These calculated values have been blurred a little, so none is exact

- zinc blende GaP (space group F4̄3m), phosphorus vacancy (VP): approximate HSE (remark: v_P(-3) can rearrange into a lower defect; v_P can rearrange into a lower defect; a lower state of v_P(-3) may be missing) (3−/−) CTL above the VBM 1.76 eV
- α-quartz SiO₂, pair made of hafnium on the silicon site and the oxygen vacancy (HfSi–VO): approximate HSE (remark: at or just beyond a band edge in HSE06) (2−/−) CTL above the VBM 7.81 eV
- Sc2O3 (space group Ia-3), C migration by the interstitial mechanism, bixbyite, charge -2: approximate HSE migration barrier in all three dimensions 1.88 eV
- corundum (Al₂O₃), pair made of carbon on the oxygen site and chlorine on the oxygen site (CO–ClO): approximate HSE (0/+) CTL above the VBM 3.07 eV
- diamond cubic Si (space group Fd-3m), Zn on Si's site next to interstitial F: approximate HSE (−/0) CTL above the VBM 0.04 eV
- h-BN (space group P63/mmc), O on N's site next to O on N's site: approximate HSE (remark: the host may rearrange around O_N–O_N(-2)) (2−/−) CTL above the VBM 5.4 eV
- W (space group Im3̄m), interstitial helium (Heᵢ) diffusion, bcc: approximate r²SCAN migration barrier in all three dimensions 0.12 eV
- monoclinic ZrO₂, pair made of nitrogen on the oxygen site and niobium on the zirconium site (NO–NbZr): approximate HSE (−/0) CTL above the VBM 4.56 eV
- zinc blende ZnS, pair made of aluminum on the zinc site and chlorine on the sulfur site (AlZn–ClS): approximate HSE (remark: the host may rearrange around Al_Zn–Cl_S(0)) pairing energy for neutral pair from neutral constituents (positive means attraction) 0.48 eV
- beta-Ga2O3 (space group C2/m), Cl on O's site next to S on O's site: approximate HSE (remark: Cl_O–S_O(+5) may not be converged) (3+/5+) CTL above the VBM 0.88 eV
- YOF (space group R3̄m), interstitial tin (Snᵢ) diffusion, rhombohedral, charge state 0: approximate r²SCAN (remark: The r2SCAN search in the smaller supercell gave a path whose top lies 0.5 eV above this path's highest saddle in that same cell; In r2SCAN another form that isn't compact lies up to 0.6 eV below the one that the barrier counts from; In r2SCAN the search met a form with two or more host atoms on other elements' sites, 2.4 eV under the path's top; The lowest form's or the saddle's largest moves, in the smaller cell and then in HSE06, add up to over 0.8 Å, so HSE06's value is less sure) barrier to migration along the (0 0 1) plane 1.13 eV
- InP (space group F-43m), Mn migration by the interstitial mechanism, zinc-blende, charge +2, unpaired electrons: 5: approximate r²SCAN migration barrier in all three dimensions 0.61 eV
- wurtzite GaN (space group P6₃mc), pair made of tin on the gallium site and the nitrogen vacancy (SnGa–VN): approximate HSE (+/2+) CTL above the VBM 1.95 eV
- HfSiO₄ (space group I4₁/amd), pair made of fluorine on the oxygen site and hydrogen in an interstitial position (F_O–Hᵢ): approximate HSE (remark: the host may rearrange around F_O–H_i(-2); some electrons of F_O–H_i(-4) may be the host's own) (4−/2−) CTL above the VBM 6.48 eV
- hafnium oxide (HfO₂) (space group Pca2₁), pair made of fluorine on the oxygen site and titanium on the hafnium site (FO–TiHf): approximate HSE pairing energy for F_O⁺ + Ti_Hf⁻ → (F_O-Ti_Hf)⁰ (positive means attraction) 0.75 eV
- sinoite (Si₂N₂O), silicon vacancy (VSi): approximate HSE (remark: the host may rearrange around v_Si(-2); v_Si can rearrange into a lower defect) (2−/0) CTL above the VBM 2.65 eV